Output of a DFT surrogate for real and hypothetical materials (not first-principles results).

When the junction between CaZrO3 and BaZrO3, strained to PbHf0.75Sn0.25O3 (001) is calculated with an ML model of a dielectric-dependent hybrid + SOC (remark: this method failed a lab check), the valence band offset E_v(CaZrO3) − E_v(BaZrO3) is -0.05 eV.
We ran an ML model of a dielectric-dependent hybrid + SOC on KNbO3/CaZrO3 on KNbO3(001) (remark: this method failed a lab check) and found that its valence band offset E_v(KNbO3) − E_v(CaZrO3) is 0.48 eV.
We ran an ML model of a dielectric-dependent hybrid + SOC on the junction between SrZrxTi1−xO3 (x = 0.25) and BaSnO3, strained to LaScO3 (001) (remark: this method failed a lab check) and found that its valence band offset E_v(SrZr0.25Ti0.75O3) − E_v(BaSnO3) is 0.66 eV.
We ran an ML model of a dielectric-dependent hybrid + SOC on LaScO3/KNb0.75Sb0.25O3 on YScO3(001) (remark: this method failed a lab check) and found that its valence band offset E_v(LaScO3) − E_v(KNb0.75Sb0.25O3) is 0.24 eV.
When the junction between PbZrxHf1−xO3 (x = 0.5) and PbTiO3, strained to NdScO3 (001) is calculated with an ML model of a dielectric-dependent hybrid + SOC (remark: this method failed a lab check), the valence band offset E_v(PbZr0.5Hf0.5O3) − E_v(PbTiO3) is -0.24 eV.
When the junction between BiGaO3 and LaScxIn1−xO3 (x = 0.25), strained to PrScO3 (001) is calculated with an ML model of a dielectric-dependent hybrid + SOC (remark: this method failed a lab check), the valence band offset E_v(BiGaO3) − E_v(LaSc0.25In0.75O3) is 0.78 eV.
When β-Al0.75In0.5Ga0.75O3/β-In0.25Ga1.75O3 on β-Ga2O3(010) is calculated with an ML model of a dielectric-dependent hybrid + SOC (remark: this method failed a lab check), the valence band offset E_v(β-Al0.75In0.5Ga0.75O3) − E_v(β-In0.25Ga1.75O3) is 0.08 eV.
When the junction between PbSnO3 and Sr0.5Pb0.5Hf0.25Ti0.75O3, strained to KTaO3 (001) is calculated with an ML model of a dielectric-dependent hybrid + SOC (remark: this method failed a lab check), the valence band offset E_v(PbSnO3) − E_v(Sr0.5Pb0.5Hf0.25Ti0.75O3) is -0.33 eV.
We ran an ML model of a dielectric-dependent hybrid + SOC on YLuO3/K0.5Ag0.5TaO3 on KTaO3(001) (remark: this method failed a lab check) and found that its valence band offset E_v(YLuO3) − E_v(K0.5Ag0.5TaO3) is 0.11 eV.
We ran an ML model of a dielectric-dependent hybrid + SOC on the junction between β-(AlxGa1−x)2O3 (x = 0.25) and β-Al0.25In0.25Ga1.5O3, strained to β-In0.25Ga1.75O3 (−201) (remark: this method failed a lab check) and found that its valence band offset E_v(β-Al0.5Ga1.5O3) − E_v(β-Al0.25In0.25Ga1.5O3) is -0.06 eV.
We ran an ML model of a dielectric-dependent hybrid + SOC on the junction between BaxSr1−xTiO3 (x = 0.5) and BiGaxIn1−xO3 (x = 0.5), strained to SrTiO3 (001) (remark: this method failed a lab check) and found that its valence band offset E_v(Ba0.5Sr0.5TiO3) − E_v(BiGa0.5In0.5O3) is -0.67 eV.
When the junction between CaSnO3 and BaHfxSn1−xO3 (x = 0.5), strained to GdLuO3 (001) is calculated with an ML model of a dielectric-dependent hybrid + SOC (remark: this method failed a lab check), the valence band offset E_v(CaSnO3) − E_v(BaHf0.5Sn0.5O3) is -0.15 eV.
When the junction between BiGaO3 and PbTiO3, strained to LaAl0.5Ga0.5O3 (001) is calculated with an ML model of a dielectric-dependent hybrid + SOC (remark: this method failed a lab check), the valence band offset E_v(BiGaO3) − E_v(PbTiO3) is -0.25 eV.
When the junction between CaTiO3 and PbTixGe1−xO3 (x = 0.5), strained to Ba0.5Ca0.5ZrO3 (001) is calculated with an ML model of a dielectric-dependent hybrid + SOC (remark: this method failed a lab check), the valence band offset E_v(CaTiO3) − E_v(PbTi0.5Ge0.5O3) is -0.66 eV.
We ran an ML model of a dielectric-dependent hybrid + SOC on β-Al0.75Ga1.25O3/β-Al1.5Ga0.5O3 on β-Ga2O3(001) (remark: this method failed a lab check) and found that its valence band offset E_v(β-Al0.75Ga1.25O3) − E_v(β-Al1.5Ga0.5O3) is 0.23 eV.
We ran an ML model of a dielectric-dependent hybrid + SOC on the junction between CaSnO3 and BaxSr1−xHfO3 (x = 0.5), strained to SrTiO3 (001) (remark: this method failed a lab check) and found that its valence band offset E_v(CaSnO3) − E_v(Ba0.5Sr0.5HfO3) is -0.40 eV.